Within ML-DFT-r2SCAN, selenium hexafluoride (SeF6) in P-3m1 is found to have an electronic permittivity by r2SCAN of 1.97. Within ML-r²SCAN+rVV10, the orthorhombic SrHfO3(010)/half-Heusler LiAlGe(110) interface (remark: this method failed a lab check) is found to have a work of separation of 1.24 J/m².